Estimated by a model fitted to DFT

{"compound": "rhombohedral Pt₂Te₃(0001) with an orthorhombic Fe₃Al₂Si₄(010) overlayer", "method": "ML-estimated r²SCAN+rVV10", "interface separation energy [J/m2]": 1.24}